crystal  space group  system  method  remark  result
TlH₂PO₃Se  Cm  -  ML-r2SCAN  -  estimated band gap 3.35 eV
KPrO₂ (0001)/KAlF₄ (001) heterojunction  -  -  ML-r2SCAN+rVV10 with HSE06 band edges  4f levels left out  VBO (KPrO₂ − KAlF₄) 4.43 eV
Sn₄Rh₃  P6₃/m  -  ML-r2SCAN  -  bulk modulus 125 GPa
Ni₂SiO₄ (nickel orthosilicate)  P2₁/c  point defect Fe(Ni)  ML-HSE06  further charges may be stable  trap level Et − Ev (+/0) 2.22 eV
a-Se₃₈Te₃₁As₂₂Si₉  -  -  ML-r2SCAN+D3  a learned potential made the glass  estimated E_gap (excl. tail states) 1.39 eV
a-La₀.₈₁Mg₀.₁₉O₀.₈₁N₀.₄  -  -  ML-r2SCAN  a learned potential made the glass  ε(0) 27.0
CuSbSe  Pnma  (001) slab  ML-RPBE  -  ΔE_H (RPBE) 0.26 eV
LiNpO₂(PO₄)  P-1  point defect v(P)⁰, P-rich conditions  ML-r2SCAN  -  E_form 12.11 eV